Estimates, from a fitted model

# ML-estimated bandgap [electron-volts]; ML-estimated thermal conductivity k [W/(m K)]; ML-estimated bulk modulus B [GPa]; ML-estimated Young modulus [GPa]; ML-estimated static permittivity
Bi12Si0.04C0.96O20: 3.16 0.9 65 70 50
AgBi0.41Br6Cs2Sb0.59: 2.14 0.34 22.8 23.1 13
AgScSnSe4: 0.86 0.8 56 48.1 18
In3AgSiS7: 2.46 0.8 44.5 52 12
Tl2Cu2GeS4: 1.80 0.68 42.3 50.1 17
Cu5Ru3H28O22: 2.49 2.3 44.3 51 6.6
Cs2AgBiBr3.9I2.1: 2.19 0.31 21.5 22.5 13
Mg2AgAlSe4: 2.87 1.0 55 47.7 7.4